# Output of a DFT surrogate for materials that may not exist

crystal  symmetry  theory  cohesive energy Ec [eV per atom]
orthorhombic VCuGe  Pnma  ML-r2SCAN  4.31
rhombohedral KCuHfSe₃  R3  ML-r2SCAN  4.39
YInS3  Pnma  ML-r2SCAN  4.63
rhombohedral In₃Ga₃Ge₂P₄Ir₁₂Au₇  R3m  ML-r2SCAN  4.98